| formula | space group | theory | remark | result |
|---|---|---|---|---|
| Zr16.7Ta8.8Si3.8Nb2.2O68.5 glass | - | ML-r2SCAN | a learned potential made the glass | static dielectric constant 18.7 |
| trigonal barium indium niobium nitride BaInNb2N5 | P-31m, no. 162 | ML-r2SCAN | - | static permittivity 22.1 |
| orthorhombic intermetallic TiVMn (102) surface | Amm2, no. 38 | ML-r2SCAN+rVV10 | - | surface energy 2.64 J/m² |
| rhombohedral CaAl9La2Sb7Ge | R3m, no. 160 | ML-r2SCAN | - | bulk modulus 57 GPa |
| MgO2H2(0001) deposited on SiGe(110) | - | ML-r2SCAN+rVV10 with HSE06 band edges | - | valence offset (film less substrate) -0.96 eV |
| tetragonal Na2Nb2P2O | I4/mmm, no. 139 | ML-PBEsol | - | predicted band gap 0.00 eV |
| F-terminated diamond(111)/GdB6 interface | - | ML-r2SCAN | - | interface energy -4.78 J/m² |
| monolayer GaSe on PtTe | - | ML-r2SCAN+rVV10 with HSE06 band edges | this method failed a lab check | electron barrier 1.36 eV |
| In0.5Ga0.5As/GaAs0.9375Sb0.0625 on InP(001) | - | ML-HSE06 with spin–orbit coupling | this method failed a lab check | hole barrier from the first layer into the second -0.21 eV |
| rhombohedral InSiTe | R-3m, no. 166 | ML-r2SCAN+rVV10 | - | mean electron mass 0.141 electron masses |
| MoSi2(101) covered by Ba(110) | - | ML-r2SCAN+rVV10 | this method failed a lab check | work of separation 2.16 J/m² |
| tetragonal manganese palladium rhodium telluride Mn2PdRhTe2 | P-4m2, no. 115 | ML-r2SCAN | - | predicted band gap 0.00 eV |